formula & symmetry & case & functional & isotopically pure lattice thermal conductivity [W/(m K)] \\
\hline
CaMnB$_2$O$_5$ & Cc & for T = 300 K & ML-r2SCAN+U & 2.49 \\
CuPt$_3$W$_4$N$_4$O$_{24}$ & P$\bar{1}$ & for T = 300 K & ML-r2SCAN & 3.3 \\